According to ML-HSE06, NiMgGe2O6 [C2/c] has a predicted band-gap energy of 4.09 eV.

At the ML-HSE06 level, Cd₂Ag₂Sn₄GeSe₇S₂ [P1] shows a predicted band-gap energy of 1.49 eV.